Surrogate-model predictions

According to ML-predicted HSE06, the Hf_O-V_O pair in polar orthorhombic HfO2 has a binding energy for Hf_O(-2) + v_O(0) → Hf_O–v_O(-2) of 1.55 eV.